According to ML-r²SCAN, BiFeO3 (bismuth ferrite) in R3m has a static dielectric constant of 31.3.
At the ML-r²SCAN level, Nd5As2O10I in C2/m shows a static dielectric constant of 18.6.
According to ML-r²SCAN, ScAl3C3 in P63/mmc has a static dielectric constant of 78.
At the ML-r²SCAN level, TlFeO3 in Pnma shows a static dielectric constant of 36.8.